Estimated by a model fitted to DFT

| formula | space group | case | method | result |
|---|---|---|---|---|
| monoclinic HfO2 | - | nearest-neighbor pair of a vacant hafnium site and nickel on the hafnium site | surrogate HSE06 | defect-pair binding energy for Ni_Hf(-3) + v_Hf(-4) → Ni_Hf–v_Hf(-7) -1.38 eV |
| diamond cubic Si | Fd-3m | Sb_Si-Zn_Si pair | ML-predicted HSE06 | binding energy when E_F lies at mid-gap 1.14 eV |
| diamond-cubic germanium | - | substitutional antimony complexed with substitutional vanadium | estimated HSE06 | pair binding energy for $\mathrm{Sb_{Ge}}$ (q = +1) + $\mathrm{vanadium_{Ge}}$ (q = -1) -> ($\mathrm{Sb_{Ge}}$–$\mathrm{vanadium_{Ge}}$) (q = 0) (positive = bound) 0.65 eV |
| InGaZnO4 | P2/m | Cd on the In sublattice immediately neighbouring Be on the In sublattice, an ordered alloy | surrogate HSE06 | binding energy of the complex formed via Be_In(-1) + Cd_In(-1) → Be_In–Cd_In(-2) -0.24 eV |
| monoclinic ZrO2 | - | complex of F on the O site and a Ni atom at an interstitial site | ML-HSE06 | charge-conserving binding energy for F_O(+1) + Ni_i(-1) → F_O–Ni_i(0) 0.47 eV |
| wurtzite GaN | - | Li_Ga-N_i complex | estimated HSE06 | binding energy (positive if they attract) (Li_Ga(-2) + N_i(+1) → Li_Ga–N_i(-1)) 2.26 eV |
| c-In2O3 | - | complex of a B_In substitution and Cd on the In site | ML-predicted HSE06 | energy lowering upon pairing, B_In(0) + Cd_In(0) → B_In–Cd_In(0) 0.61 eV |
| beta-Ga2O3 | C2/m | substitutional Ca on the Ga sublattice next to interstitial Cl | ML-estimated HSE06 | binding energy in the neutral charge state 2.86 eV |
| α-quartz SiO2 | P3221 | nearest-neighbour configuration of Na at an interstitial site and interstitial Na | surrogate HSE06 | energy released by the reaction Na_i(-1) + Na_i(+1) → Na_i–Na_i(0) 2.23 eV |
| cubic GaAs | - | Na at an interstitial site paired with Zn at a site normally held by Ga at nearest-neighbour distance | estimated HSE06 | complex binding energy, Zn_Ga(-1) + Na_i(+1) → Zn_Ga–Na_i(0) 0.4 eV |
| zinc-blende GaSb | - | one I atom in place of a host Sb atom adjacent to As occupying one Sb site | ML-estimated HSE06 | binding energy of the 0 complex 0.16 eV |
| wurtzite ZnO | - | vacancy of Zn next to interstitial O | surrogate HSE06 | fixed-charge binding energy for v_Zn(-1) + O_i(0) → v_Zn–O_i(-1) 1.46 eV |
| Cu2O | Pn-3m | nearest-neighbour configuration of B substituting for Cu and a single P atom replacing O | ML-predicted HSE06 | reaction energy gain for B_Cu(+1) + P_O(-1) → B_Cu–P_O(0) 1.46 eV |
| zinc-blende InP | F-43m | nearest-neighbour configuration of Ga substituting for In and Be at a site normally held by In | ML-predicted HSE06 | neutral binding energy -0.06 eV |
| zinc-blende SiGe | F-43m | extra F atom between lattice sites and a single Na interstitial on neighbouring sites, an ordered alloy | ML-estimated HSE06 | binding energy (positive if they attract) (F_i(-1) + Na_i(+1) → F_i–Na_i(0)) 0.56 eV |
| rhombohedral perovskite LaAlO3 | - | B_Al substitution next to Cd replacing a La atom | ML-predicted HSE06 | complex binding energy with E_F at the conduction band's bottom 0.19 eV |